Estimates for ideal, clean interfaces

With ML-predicted r²SCAN+rVV10, we obtain for Fd-3m ZnAl2S4(110) on P42/mnm MnF2(110) an ideal work of separation of 0.68 J/m². With ML-predicted r²SCAN+rVV10, we obtain for CaGa2As2(10-14) with a CaHBr(001) overlayer an ideal work of separation of 0.29 J/m². Calculations on NbSi2(10-10) with a ThTe(110) overlayer with ML-predicted r²SCAN+rVV10 yield an ideal work of separation of 2.33 J/m². Calculations on ZrSiO4(100) with a CaSO4(001) overlayer with ML-predicted r²SCAN+rVV10 yield an ideal work of separation of 0.5 J/m². With ML-predicted r²SCAN+rVV10, we obtain for Ba2Bi2O5(100) with a Zr2Se(010) overlayer (remark: this method failed a lab check: work of separation) an ideal work of separation of 1.98 J/m². Calculations on NaScO2(10-14) with an In2Si2O7(010) overlayer with ML-predicted r²SCAN+rVV10 yield an ideal work of separation of 1.59 J/m². Calculations on Ho(0001) with a TiGa3(101) overlayer with ML-predicted r²SCAN+rVV10 yield an ideal work of separation of 3.15 J/m². Calculations on a film of Na(110) on LiYF4(101) (scheelite structure) with ML-predicted r²SCAN+rVV10 (remark: this method failed a lab check: a work of adhesion's change between two substrates) yield an ideal work of separation of 0.43 J/m². Calculations on CaGeN2(001) with a MnPd(101) overlayer with ML-predicted r²SCAN+rVV10 (remark: this method failed a lab check: work of separation) yield an ideal work of separation of 2.36 J/m². Calculations on Mo2C(111) with a Mo3Al2C(100) overlayer with ML-predicted r²SCAN+rVV10 yield an ideal work of separation of 5.23 J/m². Calculations on cubic ZnS(110) with a GaAs(110) overlayer with ML-predicted r²SCAN+rVV10 yield an ideal work of separation of 1.4 J/m². With ML-predicted r²SCAN+rVV10, we obtain for W2C(101) with a MgPd(110) overlayer an ideal work of separation of 3.1 J/m².